Within ML-r2SCAN+rVV10, the (100) surface plane of Al3Ce8Cs3Ge6La4 [P2_1/m] is found to have a workfunction of 2.13 eV.

Within ML-r2SCAN, the (110) surface plane of B6CeCrMn [Imm2] is found to have a workfunction of 3.61 eV.

The (111) surface plane of BiHfTa [Im-3m] was studied in ML-r2SCAN, where its workfunction equals 4.00 eV.

The (100) surface plane of AgInP2SiTe [I-4m2] was studied in ML-r2SCAN+rVV10, where its workfunction equals 4.80 eV.

The (110) surface plane of NTiZr [P4/nmm] was studied in ML-r2SCAN, where its workfunction equals 3.42 eV.

The (211) surface plane of BMo2Rh6 [Fm-3m] was studied in ML-r2SCAN, where its workfunction equals 4.66 eV.

The (010) surface plane of Al3Co [Pnma] was studied in ML-r2SCAN, where its workfunction equals 4.21 eV.

The (113) surface plane of HfNi6Sn [P4/mmm] was studied in ML-r2SCAN, where its workfunction equals 4.51 eV.

Within ML-r2SCAN, the (11-21) surface of CaZn3Ir2PbAu2 [P-3] is found to have a workfunction of 4.13 eV.

Within ML-r2SCAN, the (101) surface plane of Ba2Cu3Ge5 [Ibam] is found to have a workfunction of 3.47 eV.

Within ML-r2SCAN+rVV10, the (100) surface plane of MgPd4Te [Amm2] is found to have a workfunction of 4.60 eV.

The (011) surface plane of AuC2PSc4 [Pma2] was studied in ML-r2SCAN, where its workfunction equals 3.53 eV.

Within ML-r2SCAN, the (111) surface plane of Pd2Si2Sr [Cmcm] is found to have a workfunction of 3.82 eV.

The (112) surface plane of AlIn2Zn2 [C2/c] was studied in ML-r2SCAN, where its workfunction equals 4.07 eV.

The (031) surface plane of As9U4Y4 [Immm] was studied in ML-r2SCAN, where its workfunction equals 3.77 eV.

Within ML-r2SCAN, the (114) surface plane of B2N3Ni2Sc3 [I4/mmm] is found to have a workfunction of 3.08 eV.